# ML estimates for real and hypothetical materials

## Zn8Al4SrBa4 in P1
ML-r²SCAN results
plasma energy: 2.47 eV